| compound | symmetry | system | functional | remark | result |
|---|---|---|---|---|---|
| 1L SnO on a graphite electrode | - | - | ML-r2SCAN+rVV10 | - | unrelaxed work of separation 0.22 J/m² |
| amorphous Sb26Ag40Se23S11 | - | - | ML-r2SCAN with HSE06's shift | a learned potential made the glass; this method failed a lab check | estimated Tauc gap 0.82 eV |
| rhombohedral BaCaSe2 | R-3m, rhombohedral | - | ML-r2SCAN meta-GGA | - | estimated band gap 2.26 eV |
| Tb2AuIn5 | Cmcm | (110) surface | ML-r2SCAN meta-GGA | - | work function 3.94 eV |
| In3Ni deposited on SiO2 | - | - | ML-r2SCAN meta-GGA | a learned potential made the glass; this method failed a lab check | effective work function 4.08 eV |
| orthorhombic WOSi2 | Amm2, orthorhombic | - | ML-r2SCAN meta-GGA | - | plasma frequency 2.73 eV |
| Zr3Ag deposited on ZrO2 | - | - | ML-r2SCAN meta-GGA | a learned potential made the glass | unrelaxed work of separation 3.60 J/m² |
| LiCa2Si | Fm-3m | - | ML-r2SCAN meta-GGA | - | phonon-limited resistivity at 300 K 56 μΩ cm |